formula, symmetry, case, theory, remark, result
orthorhombic OsTe2, No. 58, "point defect N_Te, in the growth that favours it most", ML-r2SCAN with HSE06 band edges, further charges may be stable, formation energy E_f of the defect with charge -1 for a Fermi level at the top of the valence band 5.6 eV
orthorhombic Rh3Si5Ta2, No. 44, -, ML-r²SCAN, -, reflectance at a wavelength of 633 nm 50 %
hexagonal NiTlY, No. 189, -, ML-r²SCAN, -, ρλ along the worst axis 24 ×10⁻¹⁶ Ω m²
orthorhombic AuFe6Ta5, No. 71, -, ML-r²SCAN, -, electronic density of states at the Fermi level N(EF) 0.62 per eV per atom
orthorhombic FeHfIn, No. 63, -, ML-r²SCAN, -, reflectance at a wavelength of 650 nm 52 %
triclinic FeO7Re2, No. 2, -, ML-r2SCAN+rVV10, -, Fermi-level spin polarization magnitude 18 %
Ag5V12O32, Cm, -, ML-r2SCAN+U, -, logarithmic volume derivative of the magnetic moment 0.2
ScZnIr2Au, P-1, -, ML-r²SCAN, -, predicted band gap including spin-orbit coupling 0.0 eV
SrCa11, P6/mmm, -, ML-r²SCAN, -, electronic density of states at the Fermi level N(EF) 1.1 per eV per atom
triclinic BaF48Na23Ni7Zn, No. 2, -, ML-r2SCAN+U, -, largest local moment 1.6 μ_B
RaCa3Zn2P4, P63mc, -, ML-r2SCAN+rVV10 and r2SCAN, -, maximum squared thickness-shear coupling factor 6 %
ilmenite-type CaO3Sn, -, -, ML-r²SCAN, -, characteristic Debye temperature Θ 485 K
hexagonal Ba7Cl12F2, No. 174, -, ML-r2SCAN + SOC, -, VB spin splitting 0.1 meV
Ag2CoP2S6, C2/c, -, ML-r2SCAN+rVV10, -, vibrational free energy F_vib at T = 1000 K -349 meV atom⁻¹
triclinic C2H10Fe2Ge4N2O12, No. 2, -, ML-r2SCAN+rVV10, -, stiffness matrix element C33 75 GPa
trigonal CdMgTe2, No. 156, "point defect Tm_Te, in the growth that favours it most", ML-r2SCAN+rVV10 with HSE06 band edges, further charges may be stable, formation energy E_f of the defect with charge +1 for a Fermi level at the top of the valence band 1.9 eV
rhombohedral Ca2Fe3O19Se4Th, No. 148, -, ML-r2SCAN+U, -, E(VB) − E(VB−1) in the spin channel of the valence-band maximum 0.04 eV
triclinic Bi4O6S4, No. 2, -, ML-r2SCAN+rVV10, -, predicted change in the smallest direct energy gap per unit volumetric strain 1.4 eV
monoclinic Mo2S3Se, No. 6, -, ML-r2SCAN+rVV10 and r2SCAN, -, average longitudinal optical (LO) phonon energy 38 meV
rhombohedral AlF6Ga, No. 155, -, ML-r2SCAN shifted to the HSE06 gap, -, reciprocal dispersive power 120
orthorhombic Ru5Zn2Zr11, No. 47, -, ML-r²SCAN, -, transport spin polarization 2 %
monoclinic Ta8TiV2, No. 12, -, ML-r²SCAN, -, SOC-corrected cohesive energy 6.7 eV per atom
monoclinic Ba6CuRh2, No. 12, -, ML-r2SCAN+rVV10, -, SOC-corrected cohesive energy 3.3 eV per atom
P4/mbm Mo3B2(100) on Fd-3m La2Zr2O7(110), -, -, ML-r2SCAN+rVV10, -, d_min (film–substrate) 2.0 Å